Estimates, from a fitted model

Columns: ML-estimated energy gap [eV]; ML-estimated formation enthalpy [eV/atom]; ML-estimated Debye temperature Θ_D [kelvin]; ML-estimated thermal conductivity κ [W/m·K]
RbSrSb: 1.31 -0.88 170 1.12
Y3Ge5N9S: 3.16 -0.89 500 6.8
AlPC$_3$S$_2$Cl$_5$: 3.58 -0.56 170 1.47
EuHoS$_3$Tl: 1.84 -1.92 220 1.14
Cs$_3$Sb$_9$(TeO$_8$)$_4$: 3.53 -1.56 310 2.30
Be0.27Zn0.73O: 4.10 -2.14 520 14.1
LuScS3: 2.25 -2.23 300 2.03
Tl$_{0.95}$In$_{0.9}$Sn$_{0.05}$Se$_2$: 1.50 -0.56 150 0.485